Surrogate-model predictions

When a film of Th(100) (Fm-3m) on SiO2(10-11) (P3_221) is calculated with ML-predicted r2SCAN+rVV10 (remark: this method failed a lab check: work of separation), the work of separation is 2.76 J/m².

When a film of CuGaSe2(103) (I-42d) on BeTe(110) (F-43m) is calculated with ML-predicted r2SCAN+rVV10, the work of separation is 0.36 J/m².

When I4/mcm Mo5Si3(100) on Im-3m Ta(110) is calculated with ML-predicted r2SCAN+rVV10, the work of separation is 5.09 J/m².

We ran ML-predicted r2SCAN+rVV10 on a film of Ti2C(100) (Fd-3m) on Mo2N(001) (I4_1/amd) and found that its work of separation is 5.16 J/m².

We ran ML-predicted r2SCAN+rVV10 on a film of BaAl2O4(0001) (P6_322) on ZrCl2(0001) (R3m) and found that its work of separation is 0.24 J/m².

When a film of PtCoO2(0001) (R-3m) on NbN(10-10) (P-6m2) is calculated with ML-predicted r2SCAN+rVV10, the work of separation is 4.39 J/m².

We ran ML-predicted r2SCAN+rVV10 on a film of Th3N4(0001) (R-3m) on MgBe2N2(0001) (P-3m1) and found that its work of separation is 0.83 J/m².

We ran ML-predicted r2SCAN+rVV10 on a film of Pd4S(100) (P-42_1c) on La2Sn2O7(100) (Fd-3m) (remark: this method failed a lab check: work of separation) and found that its work of separation is 1.77 J/m².

We ran ML-predicted r2SCAN+rVV10 on C2/c Nb2O5(100) on Fm-3m NaH(100) and found that its work of separation is 0.63 J/m².

We ran ML-predicted r2SCAN+rVV10 on a film of YIr2(100) (Fd-3m) on InI(010) (Cmcm) (remark: this method failed a lab check: work of separation) and found that its work of separation is 2.04 J/m².

When I41/amd MoB(001) on R-3m KNdS2(10-11) is calculated with ML-predicted r2SCAN+rVV10 (remark: this method failed a lab check: work of separation), the work of separation is 0.88 J/m².

We ran ML-predicted r2SCAN+rVV10 on a film of Ta(100) (Im-3m) on YSe(100) (Fm-3m) and found that its work of separation is 1.76 J/m².